Properties predicted by machine learning for real and hypothetical materials (not simulated directly)

ordered Mg₀.₅Cd₀.₂₅Hg₀.₂₅TiO₃ (R3) was studied in ML-DFT-r2SCAN, where its phonon contribution to the Helmholtz free energy (T = 200 K) equals 58 meV atom⁻¹.

Within ML-DFT-r2SCAN, AgBa₄(AsO₄)₃ (C2/c) is found to have a phonon contribution to the Helmholtz free energy (T = 200 K) of 40 meV atom⁻¹.

Within ML-r²SCAN+U+rVV10, InSnF6 (P-1) is found to have a phonon contribution to the Helmholtz free energy (T = 200 K) of 25 meV atom⁻¹.

SrTi(BO₃)₂ (R-3) was studied in ML-DFT-r2SCAN, where its phonon contribution to the Helmholtz free energy (T = 200 K) equals 87 meV atom⁻¹.